formula  symmetry  case  method  remark  result
Na5Ca4V4O16F  I-4, no. 82  -  ML-r²SCAN  -  linear pressure coefficient of E_g 10 meV/GPa
C4H8B8N2  C2/c, no. 15  -  ML-r²SCAN+rVV10  -  m_e* along c 3.3 m₀
Ta3N5(110)/MgS(100)  -  -  ML-r²SCAN+rVV10 with HSE06 band edges  -  CBO (Ta3N5 − MgS) -1.49 eV
Nb2Pt2Rh  P4/mbm, no. 127  -  ML-r²SCAN  -  bulk modulus (K) 248 GPa
Fe2F5  P-1, no. 2  -  ML-r²SCAN+U shifted to the HSE06 gap  -  refractive index along the c axis at 589 nm 1.63
CaCu4Zn2  I4/mmm, no. 139  -  ML-r²SCAN  -  spontaneous magnetization 0.023 T
Sr2GeSe4  Ama2, no. 40  hydrogen interstitial defect (H_i), Δμ at the growth limit of lowest defect ΔH_f  ML-r²SCAN+rVV10 with HSE06 band edges  further charges may be stable  E_form at the VBM (q = +1) 0.09 eV
Ac3Y6Te8PSe  R3m, no. 160  -  ML-r²SCAN+rVV10  -  density of states at the Fermi level 0.379 per eV per atom